These calculated values have been blurred a little, so none is exact

approximate DFT-HSE06 run on ferroelectric orthorhombic HfO2, La-for-Hf substitution complexed with a N-for-O substitution finished: double donor level (2+/+) above E_v = 1.58 eV
approximate DFT-HSE06 run on α-Al2O3, Si-for-Al substitution (remark: some electrons of Si_Al(-2) may be the host's own; some electrons of Si_Al(-3) may be the host's own) finished: triple acceptor level (2−/3−) above E_v = 7.49 eV
approximate DFT-HSE06 run on β-Si3N4, O-for-N substitution complexed with an O-for-N substitution finished: transition level (2+/0) above E_v = 2.93 eV
approximate DFT-HSE06 run on 4H-SiC, Ge-for-Si substitution complexed with interstitial O (remark: at or just beyond a band edge in HSE06) finished: double donor level (2+/+) above E_v = -0.55 eV
approximate DFT-HSE06 run on rhombohedral perovskite LaAlO3, F-for-O substitution complexed with the O vacancy finished: triple donor level (3+/2+) above E_v = 3.81 eV